Estimates, from a fitted model

# ML-estimated total thermal conductivity [W/(m K)]; ML-estimated Debye temperature [kelvin]
Ge1 Zn2, 21.4 320
Bi1 Eu1 Mg1, 2.20 190
Nb1 Ni1 Se3, 2.07 220
Ca0.02Sr0.98HI, 1.39 190
As8 Sc2 Sr6 Zn3, 1.34 270
Pnma Cs0.9Rb0.1NaSe, 0.65 170
Pb0.7Sn0.3S, 0.69 200
ZrH3SbO5, 1.47 330
In2 O5, 4.94 390
GeV2O6, 4.59 630
La1.92Nd0.08C2.946, 2.76 350
Ga1 H1 Se2, 3.70 230
Al1 Ba2 Nd1 Se5, 0.68 220
Zn0.96Mg0.04Se, 8.0 270
Cs1 Se2 Y1, 1.79 220
Si0.3Ge0.7O2, 8.9 440
K10 O13 Si4, 1.83 370
Mg1 O12 W3 Zr1, 2.97 350
SrLi2Ge, 2.00 320
As4 In1 Na3 Sr3, 1.34 250
Ga6 Ni1 Te2, 19.3 230
Ba3 Co1 F8, 1.63 300
N3 Na9 O14 S1 Ti1, 1.28 370
In2 Mg3 O12 Si3, 4.17 610